1. Cs6Be3In2Ge5Te17 [P31m]: ML-HSE06 high-frequency dielectric constant ε_∞ 6.4
2. K2Ag2Hg4Ge3Te10S2 [P-1]: ML-HSE06 high-frequency dielectric constant ε_∞ 8